ML estimates for possibly hypothetical materials (not first-principles results)

Rh (001) in contact with VN (001) / ML-r2SCAN+rVV10 (remark: this method failed a lab check) / reversible work per unit area to separate the interface into two free surfaces 3.0 J/m^2
Ir (111) in contact with Nb-terminated Nb2AlC (0001) / ML-r2SCAN+rVV10 (remark: this method failed a lab check) / reversible work per unit area to separate the interface into two free surfaces 6.3 J/m^2
Ta (110) in contact with Ti-terminated Ti5Si3 (10−11) / ML-r2SCAN+rVV10 (remark: this method failed a lab check) / reversible work per unit area to separate the interface into two free surfaces 4.1 J/m^2
Ti (0001) in contact with Sc2O3 (110) / ML-r2SCAN+rVV10 (remark: this method failed a lab check) / reversible work per unit area to separate the interface into two free surfaces 2.1 J/m^2
CuPd (110) in contact with Sr-terminated SrHfO3 (010) / ML-r2SCAN+rVV10 (remark: this method failed a lab check) / reversible work per unit area to separate the interface into two free surfaces 1.1 J/m^2
Al (111) in contact with Zr-terminated SrZrO3 (010) / ML-r2SCAN+rVV10 (remark: this method failed a lab check) / reversible work per unit area to separate the interface into two free surfaces 1.1 J/m^2
Pt (111) in contact with HfN (110) / ML-r2SCAN+rVV10 (remark: this method failed a lab check) / reversible work per unit area to separate the interface into two free surfaces 4.6 J/m^2
Re (0001) in contact with IrSi (011) / ML-r2SCAN+rVV10 (remark: this method failed a lab check) / reversible work per unit area to separate the interface into two free surfaces 4.2 J/m^2
Cu (001) in contact with β-silicon nitride-type Si3N4 (10−10) / ML-r2SCAN+rVV10 (remark: this method failed a lab check) / reversible work per unit area to separate the interface into two free surfaces 2.1 J/m^2
Co (0001) in contact with Ca-terminated CaSnO3 (010) / ML-r2SCAN+rVV10 (remark: this method failed a lab check) / reversible work per unit area to separate the interface into two free surfaces 1.2 J/m^2
Fe (110) in contact with Zr-terminated SrZrO3 (101) / ML-r2SCAN+rVV10 (remark: this method failed a lab check) / reversible work per unit area to separate the interface into two free surfaces 1.7 J/m^2
RuAl (110) in contact with CaTiO3 (001) / ML-r2SCAN+rVV10 (remark: this method failed a lab check) / reversible work per unit area to separate the interface into two free surfaces 1.4 J/m^2
Pt (001) in contact with MoN-terminated MoN (11−20) / ML-r2SCAN+rVV10 (remark: this method failed a lab check) / reversible work per unit area to separate the interface into two free surfaces 4.0 J/m^2
Sc (0001) in contact with CaO (001) / ML-r2SCAN+rVV10 (remark: this method failed a lab check) / reversible work per unit area to separate the interface into two free surfaces 1.1 J/m^2
Ir (111) in contact with ZnF2 (100) / ML-r2SCAN+rVV10 (remark: this method failed a lab check) / reversible work per unit area to separate the interface into two free surfaces 0.7 J/m^2
Pd (111) in contact with TiSi (110) / ML-r2SCAN+rVV10 (remark: this method failed a lab check) / reversible work per unit area to separate the interface into two free surfaces 4.1 J/m^2
Cu (111) in contact with Li2O (111) / ML-r2SCAN+rVV10 (remark: this method failed a lab check) / reversible work per unit area to separate the interface into two free surfaces 0.6 J/m^2
Fe (110) in contact with TiSi-terminated Ti5Si3 (0001) / ML-r2SCAN+rVV10 (remark: this method failed a lab check) / reversible work per unit area to separate the interface into two free surfaces 4.0 J/m^2
Sn (100) in contact with PbWO4 (101) / ML-r2SCAN+rVV10 (remark: this method failed a lab check) / reversible work per unit area to separate the interface into two free surfaces 0.4 J/m^2
Cu (001) in contact with ReB2 (10−10) / ML-r2SCAN+rVV10 (remark: this method failed a lab check) / reversible work per unit area to separate the interface into two free surfaces 4.0 J/m^2
W(110) on TiSi2(001) (C54 structure) / ML-r2SCAN+rVV10 (remark: this method failed a lab check) / reversible work per unit area to separate the interface into two free surfaces 4.8 J/m^2
Sn (100) in contact with α-silicon nitride-type Si3N4 (0001) / ML-r2SCAN+rVV10 (remark: this method failed a lab check) / reversible work per unit area to separate the interface into two free surfaces 0.9 J/m^2
Os (0001) in contact with zinc blende-type SiC (110) / ML-r2SCAN+rVV10 (remark: this method failed a lab check) / reversible work per unit area to separate the interface into two free surfaces 4.0 J/m^2
Au (111) in contact with WO3 (−101) / ML-r2SCAN+rVV10 (remark: this method failed a lab check) / reversible work per unit area to separate the interface into two free surfaces 0.4 J/m^2